tetragonal SrNb4O6(001)/hexagonal WC(10-10)
functional: ML-r2SCAN+rVV10
remark: this method failed a lab check
ideal work of separation: 2.17 J/m2

Ba2Y2O5 (P21/m), Y vacancy
functional: ML-r2SCAN with HSE06 band edges
remark: further charges may be stable
(+1/0) CTL above the VBM: 0.74 eV

monoclinic Nb2Se3(10-1)/tetragonal SnF4(001) interface
functional: ML-r2SCAN+rVV10 with HSE06 band edges
remark: this method failed a lab check
n-type SBH: 0.09 eV

SrZnGeTe4 (#40)
functional: ML-r2SCAN and r2SCAN+rVV10
electronic part of the relative permittivity (ε_el): 8.2

Al5As3Te3 (Pmm2)
functional: ML-r2SCAN meta-GGA
formation enthalpy: -0.57 eV atom⁻¹

trigonal Sm2O2S(0001)/monoclinic SrGa4O7(100) interface
functional: ML-r2SCAN+rVV10 with HSE06 band edges
remark: 4f levels left out
VBO (film relative to the substrate): 1.08 eV

C8H8BrNO2 (#4)
functional: ML-r2SCAN+rVV10
effective mass of a hole (m*_h): 7.2 m0

amorphous Y24.1Ta11.8O60.9N3.2
functional: ML-r2SCAN with HSE06's shift
remark: a learned potential made the glass; this method failed a lab check
predicted Tauc bandgap E_g: 4.55 eV

ordered In0.875Ga0.125As (#216), arsenic-on-gallium antisite (As_Ga)
functional: ML-HSE06 hybrid DFT
remark: further charges may be stable
(+1/0) CTL above the VBM: 0.37 eV

Ta3Lu on top of a-HfO2, interfacial oxygen 7 nm⁻²
functional: ML-r2SCAN meta-GGA
remark: a learned potential made the glass; this method failed a lab check
effective workfunction Φ_eff: 3.46 eV

crystalline Zr3MoN4 on top of a-HfO2, interfacial oxygen 2 nm⁻²
functional: ML-r2SCAN meta-GGA
remark: a learned potential made the glass; this method failed a lab check
effective workfunction Φ_eff: 4.04 eV

amorphous Si27As6Te67
functional: ML-r2SCAN+D3
remark: a learned potential made the glass
per-atom formation energy: 0.04 eV atom⁻¹

NbV2Ni18W3 (Pmm2)
functional: ML-r2SCAN meta-GGA
formation enthalpy: -0.14 eV atom⁻¹

GaSF (#65)
functional: ML-G0W0 with spin-orbit coupling
predicted electronic band gap: 4.29 eV

amorphous zinc-tellurium (18 at.% Zn and 82 at.% Te)
functional: ML-r2SCAN+rVV10
remark: a learned potential made the glass
Young's modulus E: 22.0 GPa

MgS1−xTex (x = 0.375)/AlAs1−xSbx (x = 0.8125), pseudomorphic on InAs(001)
functional: ML-HSE06 + SOC
remark: this method failed a lab check
VBO (first layer relative to the second layer): -1.36 eV

Ti4LaSe4 (#87), one lanthanum and one titanium atom with their lattice sites swapped, charge: 0
functional: ML-r2SCAN meta-GGA
energy cost of swapping two nearby atoms: 2.90 eV

Lu2Ti2Ge3O13 (#62)
functional: ML-r2SCAN meta-GGA
predicted electronic band gap: 3.64 eV

Ge1−xSnx (x = 0.0625)/Si1−xGex (x = 0.3125), pseudomorphic on Si0.3125Ge0.6875(001)
functional: ML-HSE06 + SOC
remark: this method failed a lab check
VBO (first layer relative to the second layer): 0.68 eV

Si0.125Ge0.75Sn0.125/Si, pseudomorphic on Si0.78125Ge0.21875(001)
functional: ML-HSE06 + SOC
remark: this method failed a lab check
CBO (second layer relative to the first layer): -0.36 eV

GaAs1−xSbx (x = 0.625)/Hg0.125Zn0.6875Cd0.0625Mg0.125S0.9375Se0.0625, pseudomorphic on GaAs(001)
functional: ML-HSE06 + SOC
remark: this method failed a lab check
VBO (first layer relative to the second layer): 2.08 eV

wurtz-stannite Cu2HgSiS4, rhodium substitutional on copper (Rh_Cu)
functional: ML-DD-RSH-CAM
remark: further charges may be stable
(+1/0) CTL above the VBM: 1.56 eV

amorphous SiO2/HfO2 with an oxide layer of 75% Tl and 25% Nb
functional: ML-r2SCAN meta-GGA
remark: a learned potential made the glass; this method failed a lab check; the HfO2 is largely crystalline
ΔVt: -0.978 V

R-3m Ge4As2Te7(0001) on Fd-3m C(111)
functional: ML-r2SCAN+rVV10
remark: this method failed a lab check
ideal work of separation: 1.98 J/m2

6H-SiC(000-1)/Be interface
functional: ML-r2SCAN meta-GGA
interface energy per unit area: 2.06 J/m2

Y5Pt2O12(010) (#1), from the bulk band edges
functional: ML-HSE06 hybrid DFT
ionization potential (IP): 4.74 eV

Na5B2P3O13 (#4)
functional: ML-r2SCAN meta-GGA
effective mass of a hole (m*_h): 23.7 m0

Hf6ScMoN2 (P-3m1), N migration by the interstitial mechanism, path: the easiest
functional: ML-r2SCAN on a learned potential's paths
migration energy ΔE_m: 1.93 eV

Ga2AsP(001)/TiCu interface
functional: ML-r2SCAN meta-GGA
interface energy per unit area: -0.37 J/m2

orthorhombic perovskite-structured LaScO3(010) covered by AgMg(110)
functional: ML-r2SCAN+rVV10
remark: this method failed a lab check
ideal work of separation: 1.56 J/m2

CaPbW2O8 (#82)
functional: ML-r2SCAN meta-GGA
static relative permittivity: 20.2

YCuSbCl2F5 (#88)
functional: ML-r2SCAN meta-GGA
effective mass of a hole (m*_h): 15.2 m0